compound; space group; case; method; result
tetragonal LaAu2MgGa; P4/nmm; -; ML-DFT (r2SCAN); product of resistivity and mean free path 13.3 ×10⁻¹⁶ Ω m²
rhombohedral BaPbF2; R-3m; -; ML-DFT (r2SCAN); reflectivity at the dip 20.5 %
InAs0.8125P0.1875/In0.875Al0.125As heterojunction on a (001) InAs substrate; -; -; ML-HSE06+SOC; predicted bandgap of In0.875Al0.125As 0.505 eV
tetragonal KCo2Ge2; I4/mmm; -; ML-DFT (r2SCAN); elastic tensor component C66 45.8 GPa
Ni2Zn8Al; C2/m; -; ML-DFT (r2SCAN); reflectance at a wavelength of 650 nm 65.6 %
hexagonal molybdenum digermanide (MoGe2); P6_222; (10-10) facet; ML-DFT (r2SCAN); isotropic part of the surface stress tensor (positive for tension) 1.77 N/m
cubic CaAl; Pm-3m; -; ML-DFT (r2SCAN); unscreened free-electron (Drude) plasma energy 5.97 eV
orthorhombic GaBrCl2; Fddd; -; ML-r2SCAN+SOC; conduction-electron spin splitting 0.0 meV